Estimates for ideal, clean interfaces

## hexagonal Pd2Si(0001)/TaN(11-20) [P-6m2] junction
ML-r2SCAN+rVV10 results
W_sep: 3.28 J m⁻²

## C49 ZrSi2(021)/rhombohedral RbNdS2(10-14) junction
ML-r2SCAN+rVV10 results
remark: this method failed a lab check: work of separation
W_sep: 0.58 J m⁻²

## tetragonal CoPt(100)/tetragonal MgSiAs2(110) junction
ML-r2SCAN+rVV10 results
remark: this method failed a lab check: work of separation
W_sep: 2.62 J m⁻²

## P-421c Pd4Se(001) on I-42d AgGaS2(101)
ML-r2SCAN+rVV10 results
remark: this method failed a lab check: work of separation
W_sep: 1.77 J m⁻²

## hexagonal Ta3AlC2(0001)/cubic BN(111)B junction
ML-r2SCAN+rVV10 results
remark: this method failed a lab check: work of separation
W_sep: 3.22 J m⁻²

## cubic NaBr(100)/cubic Ba2MgWO6(110) junction
ML-r2SCAN+rVV10 results
W_sep: 0.49 J m⁻²

## cubic LaZn(110)/cubic ScPt3(100) junction
ML-r2SCAN+rVV10 results
W_sep: 3.89 J m⁻²

## P4/mbm YB4(100) on Fm-3m Co(110)
ML-r2SCAN+rVV10 results
W_sep: 2.38 J m⁻²

## hexagonal Mg(10-11)/α-Ti3SiC2(10-12) junction
ML-r2SCAN+rVV10 results
W_sep: 2.27 J m⁻²

## Pnma LaLuO3(001) on Ia-3 Mg3P2(110)
ML-r2SCAN+rVV10 results
W_sep: 1.83 J m⁻²

## fcc Pt(111)/cubic TiRu(111) junction
ML-r2SCAN+rVV10 results
W_sep: 5.6 J m⁻²

## B2 TbMg(100)/chalcopyrite MgGeP2(001) junction
ML-r2SCAN+rVV10 results
remark: this method failed a lab check: work of separation
W_sep: 2.89 J m⁻²

## F-43m ErNiSb(110) on P63/mmc LiO(10-12)
ML-r2SCAN+rVV10 results
W_sep: 3.2 J m⁻²

## β-W(110)/L21 Co2FeAl(111) junction
ML-r2SCAN+rVV10 results
W_sep: 5.12 J m⁻²

## L10 NbIr(110)/orthorhombic Na2S5(110) junction
ML-r2SCAN+rVV10 results
remark: this method failed a lab check: work of separation
W_sep: 3.06 J m⁻²

## P4/mmm FeNi(100) on Pm-3n Mo3Si(111)
ML-r2SCAN+rVV10 results
W_sep: 5.1 J m⁻²

## monoclinic Al2O3(100)/tetragonal InGaSb2(001) [zincblende (100)] junction
ML-r2SCAN+rVV10 results
W_sep: 0.36 J m⁻²

## tetragonal CuAlS2(101)/half-Heusler LiZnP(110) junction
ML-r2SCAN+rVV10 results
W_sep: 0.99 J m⁻²

## In(101) in contact with MgWO4(−111)
ML-r2SCAN+rVV10 results
remark: this method failed a lab check: a work of adhesion's change between two substrates
W_sep: 0.38 J m⁻²

## Pmmn CuTe(001) on Fm-3m Ni(111)
ML-r2SCAN+rVV10 results
W_sep: 1.49 J m⁻²

## Immm Sr2PdO3(001) on I-42d MgGeP2(110)
ML-r2SCAN+rVV10 results
W_sep: 0.73 J m⁻²

## Pnma Ni2Si(001) on Pm-3m ScAl3(110)
ML-r2SCAN+rVV10 results
W_sep: 3.54 J m⁻²

## hexagonal Hf5Si3(10-11)/orthorhombic Pd2B(110) junction
ML-r2SCAN+rVV10 results
W_sep: 3.66 J m⁻²

## fcc Pt(111)/cubic PdCu3(110) junction
ML-r2SCAN+rVV10 results
W_sep: 3.63 J m⁻²

## rhombohedral RbLaS2(10-14)/tetragonal ZrO2(100) junction
ML-r2SCAN+rVV10 results
W_sep: 0.66 J m⁻²

## hexagonal NdGa2(10-11)/tetragonal ZnSnAs2(110) junction
ML-r2SCAN+rVV10 results
remark: this method failed a lab check: work of separation
W_sep: 1.61 J m⁻²

## cubic Si(111)/orthorhombic Sr2PdO3(101) junction
ML-r2SCAN+rVV10 results
W_sep: 0.93 J m⁻²

## Ir(001) in contact with Mo2C(110)
ML-r2SCAN+rVV10 results
remark: this method has passed no lab check, and failed one on pairs that react
W_sep: 5.4 J m⁻²

## NaCl-type ErAs(100)/orthorhombic CrB(111) junction
ML-r2SCAN+rVV10 results
W_sep: 2.2 J m⁻²

## hexagonal SrPd5(0001)/hexagonal NbSi2(10-11) junction
ML-r2SCAN+rVV10 results
W_sep: 4.15 J m⁻²

## cubic Laves phase YNi2(100)/monoclinic Nb2Se3(10-1) junction
ML-r2SCAN+rVV10 results
W_sep: 1.77 J m⁻²

## hexagonal Mg(0001)/tetragonal NbPd3(112) junction
ML-r2SCAN+rVV10 results
W_sep: 2.72 J m⁻²